These calculated values have been blurred a little, so none is exact.

What does approximate r2SCAN meta-GGA give for the Gibbs free energy of grain boundary segregation of palladium in molybdenum at 900 K? -1.2 eV.
Within approximate r2SCAN+rVV10 with HSE06 band edges, the conduction band discontinuity ΔEc (positive if higher in AgInSe2) for I-42d AgInSe2(110)/P21/m TiS3(001) comes to about -0.3 eV.
Result for the vacancy–fluorine complex (V_{Al}–F_{O}) in rhombohedral AlLaO3 (remark: the host may rearrange around F_O–v_Al(+2); the host may rearrange around F_O–v_Al(+1)), approximate PBE0 level, (+1/+2) double donor level above the valence band: 0.96 eV.
The value we adopt for the approximate HSE06 hybrid DFT (0 0 1) in-plane migration barrier of migration of the P_{N}–V_{N} pair in hexagonal BN (P63/mmc, no. 194, q=+1) is about 5.02 eV.
The approximate r2SCAN with HSE06 band edges value of the p-type barrier height for a MoNi3/3C-SiC(110) Schottky junction (remark: this method failed its lab check) is 1.4 eV.
